Within ML-r²SCAN with hybrid band edges, a-Hf₀.₆Si₀.₄O₂ on top of GaN (remark: a learned potential made the glass; this method failed a lab check) is found to have an electron barrier height of 2.73 eV. Within ML-r²SCAN with hybrid band edges, a-Y₂O₃ on top of GaAs (remark: a learned potential made the glass; this method failed a lab check) is found to have an electron barrier height of 1.66 eV. amorphous B0.6Sc0.4O1.5 on InGaP2 was studied in ML-r²SCAN with hybrid band edges (remark: a learned potential made the glass; this method failed a lab check), where its electron barrier height equals 2.97 eV. Within ML-r²SCAN with hybrid band edges, a-Ho₂O₃ on top of 1L MoS₂ (remark: a learned potential made the glass; this method failed a lab check; 4f levels left out) is found to have an electron barrier height of 3.27 eV. a-Nb₀.₆Sc₀.₄O₁.₈P₀.₂ on top of InAs was studied in ML-r²SCAN with hybrid band edges (remark: a learned potential made the glass; this method failed a lab check), where its electron barrier height equals 2.46 eV. Within ML-r²SCAN with hybrid band edges, a-B₀.₇P₀.₃O₁.₈ on top of GaN (remark: a learned potential made the glass; this method failed a lab check) is found to have an electron barrier height of 4.80 eV. a-Zn₀.₆Pr₀.₄O₁.₂ on top of Si was studied in ML-r²SCAN with hybrid band edges (remark: a learned potential made the glass; this method failed a lab check; 4f levels left out), where its electron barrier height equals 0.46 eV. amorphous B1O0.91N0.39 on Ge was studied in ML-r²SCAN with hybrid band edges (remark: a learned potential made the glass; this method failed a lab check), where its electron barrier height equals 4.48 eV. a-Al₀.₇Zr₀.₃ON₀.₄₃ on top of InP was studied in ML-r²SCAN with hybrid band edges (remark: a learned potential made the glass; this method failed a lab check), where its electron barrier height equals 2.16 eV. Within ML-r²SCAN with hybrid band edges, a-Tl₂Zr₂O₇ on top of GaN (remark: a learned potential made the glass; this method failed a lab check) is found to have an electron barrier height of 0.56 eV. Within ML-r²SCAN with hybrid band edges, a-P₀.₅Ga₀.₅O₁.₄₅N₀.₃₆ on top of GaN (remark: a learned potential made the glass; this method failed a lab check) is found to have an electron barrier height of 2.49 eV. Within ML-r²SCAN with hybrid band edges, a-Ga₀.₆Si₀.₄O₁.₄₆N₀.₁₆ on top of GaN (remark: a learned potential made the glass; this method failed a lab check) is found to have an electron barrier height of 1.60 eV. a-Hf₀.₆Pr₀.₄O₁.₈ on top of Ge was studied in ML-r²SCAN with hybrid band edges (remark: a learned potential made the glass; this method failed a lab check; 4f levels left out), where its electron barrier height equals 2.78 eV. Within ML-r²SCAN with hybrid band edges, a-Hf₀.₈Mg₀.₂O₁.₁P₀.₄₇ on top of 1L WSe₂ (remark: a learned potential made the glass; this method failed a lab check) is found to have an electron barrier height of 1.34 eV. amorphous Sc0.9Zn0.1O1.45 on monolayer WSe2 was studied in ML-r²SCAN with hybrid band edges (remark: a learned potential made the glass; this method failed a lab check), where its electron barrier height equals 2.00 eV. Within ML-r²SCAN with hybrid band edges, a-Sc₀.₈Si₀.₂O₁.₆ on top of 1L WS₂ (remark: a learned potential made the glass; this method failed a lab check) is found to have an electron barrier height of 2.33 eV. Within ML-r²SCAN with hybrid band edges, a-Sc₀.₇Mg₀.₃O₀.₈₂N₀.₃₅ on top of 4H-SiC (remark: a learned potential made the glass; this method failed a lab check) is found to have an electron barrier height of 0.08 eV. Within ML-r²SCAN with hybrid band edges, a-DySmO₃ on top of 4H-SiC (remark: a learned potential made the glass; this method failed a lab check; 4f levels left out) is found to have an electron barrier height of -0.27 eV. Within ML-r²SCAN with hybrid band edges, a-Si₀.₆Ti₀.₄O₂ on top of GaN (remark: a learned potential made the glass; this method failed a lab check) is found to have an electron barrier height of 1.83 eV. Within ML-r²SCAN with hybrid band edges, amorphous Al2Zn2O5 on Ge (remark: a learned potential made the glass; this method failed a lab check) is found to have an electron barrier height of 1.40 eV. Within ML-r²SCAN with hybrid band edges, a-Y₀.₉Zn₀.₁O₁.₄₅ on top of GaN (remark: a learned potential made the glass; this method failed a lab check) is found to have an electron barrier height of 1.19 eV. a-Al₀.₆P₀.₄O₁.₅ on top of 4H-SiC was studied in ML-r²SCAN with hybrid band edges (remark: a learned potential made the glass; this method failed a lab check), where its electron barrier height equals 2.42 eV. a-Si₀.₈Sc₀.₂O₁.₆₃N₀.₁₈ on top of Ga₂AsSb was studied in ML-r²SCAN with hybrid band edges (remark: a learned potential made the glass; this method failed a lab check), where its electron barrier height equals 3.68 eV. a-Hf₀.₆In₀.₄O₁.₈ on top of 1L WS₂ was studied in ML-r²SCAN with hybrid band edges (remark: a learned potential made the glass; this method failed a lab check), where its electron barrier height equals 0.48 eV.